Estimated by a model fitted to DFT

{"formula": "cubic Cu(111)/orthorhombic BaTiO3(010)", "xc": "estimated r2SCAN+rVV10", "remark": "this method failed a lab check: work of separation", "work of interfacial separation [J m-2]": 1}
{"formula": "Ag(001) in contact with scheelite-type CaMoO4(112)", "xc": "estimated r2SCAN+rVV10", "remark": "this method failed a lab check: a work of adhesion's change between two substrates", "work of separation (WoS) [J m-2]": 0.59}
{"formula": "tetragonal NbRu(101)/hexagonal LiO(10-12)", "xc": "estimated r2SCAN+rVV10", "remark": "this method failed a lab check: work of separation", "work of interfacial separation [J m-2]": 7.08}
{"formula": "cubic Au(111)/orthorhombic ZrO2(110)", "xc": "estimated r2SCAN+rVV10", "remark": "this method failed a lab check: work of separation", "work of interfacial separation [J m-2]": 1.03}
{"formula": "tetragonal MnPd(110)/trigonal Nd2O2Se(01-11)", "xc": "estimated r2SCAN+rVV10", "remark": "this method failed a lab check: work of separation", "work of interfacial separation [J m-2]": 1.21}
{"formula": "Pm-3m BaMoO3(110) on Pnma YScO3(001)", "xc": "estimated r2SCAN+rVV10", "remark": "this method failed a lab check: work of separation", "work of interfacial separation [J m-2]": 2.87}
{"formula": "cubic Co2MnSi(111)/rhombohedral RbDyO2(10-11)", "xc": "estimated r2SCAN+rVV10", "remark": "this method failed a lab check: work of separation", "work of interfacial separation [J m-2]": 1.15}
{"formula": "cubic SiC2N4(100)/tetragonal OsAl2(001)", "xc": "estimated r2SCAN+rVV10", "work of interfacial separation [J m-2]": 1.25}
{"formula": "P4/mmm FePt(101) on P-4m2 CdZnTe2(100) [zincblende (110)]", "xc": "estimated r2SCAN+rVV10", "remark": "this method failed a lab check: work of separation", "work of interfacial separation [J m-2]": 1.3}
{"formula": "I41/amd Sn(101) on Fm-3m Au(110)", "xc": "estimated r2SCAN+rVV10", "work of interfacial separation [J m-2]": 1.94}
{"formula": "F-43m BeSe(110) on Fm-3m Li2Te(110)", "xc": "estimated r2SCAN+rVV10", "work of interfacial separation [J m-2]": 0.32}
{"formula": "I4/mmm Gd2BiO2(101) on Fm-3m TaC(100)", "xc": "estimated r2SCAN+rVV10", "work of interfacial separation [J m-2]": 1.4}
{"formula": "hexagonal Nb3S4(10-10)/cubic NbRh3(100)", "xc": "estimated r2SCAN+rVV10", "work of interfacial separation [J m-2]": 2.25}
{"formula": "hexagonal Zr5Si3(0001)/trigonal CaCd2As2(0001)", "xc": "estimated r2SCAN+rVV10", "remark": "this method failed a lab check: work of separation", "work of interfacial separation [J m-2]": 2.28}
{"formula": "Os(0001) on TiSi-ended Ti5Si3(10−11) (Mn5Si3 structure)", "xc": "estimated r2SCAN+rVV10", "remark": "this method has passed no lab check, and failed one on pairs that react", "work of separation (WoS) [J m-2]": 4.23}
{"formula": "Ca(111) on Ta2O5(110) (B-type pentoxide structure)", "xc": "estimated r2SCAN+rVV10", "remark": "this method failed a lab check: a work of adhesion's change between two substrates", "work of separation (WoS) [J m-2]": 2.11}
{"formula": "tetragonal Nb5Ge3(110)/cubic VRh3(100)", "xc": "estimated r2SCAN+rVV10", "work of interfacial separation [J m-2]": 4.75}
{"formula": "orthorhombic ZrGe2(021)/rhombohedral PtCoO2(0001)", "xc": "estimated r2SCAN+rVV10", "work of interfacial separation [J m-2]": 4.77}
{"formula": "hexagonal Nb3Se4(10-10)/hexagonal Nb3S4(10-10)", "xc": "estimated r2SCAN+rVV10", "work of interfacial separation [J m-2]": 2.17}
{"formula": "tetragonal CuAu(101)/tetragonal Pd4Se(100)", "xc": "estimated r2SCAN+rVV10", "work of interfacial separation [J m-2]": 2.99}
{"formula": "monoclinic NbSe3(001)/cubic Co2MnGa(110)", "xc": "estimated r2SCAN+rVV10", "work of interfacial separation [J m-2]": 1.66}
{"formula": "tetragonal Ba2ZrO4(001)/orthorhombic SrZrO3(101)", "xc": "estimated r2SCAN+rVV10", "work of interfacial separation [J m-2]": 2.54}
{"formula": "Au(111) in contact with CrB-type VB(111)", "xc": "estimated r2SCAN+rVV10", "remark": "this method has passed no lab check, and failed one on pairs that react", "work of separation (WoS) [J m-2]": 3.01}
{"formula": "tetragonal CoGa3(100)/hexagonal AuSn(10-11)", "xc": "estimated r2SCAN+rVV10", "work of interfacial separation [J m-2]": 1.77}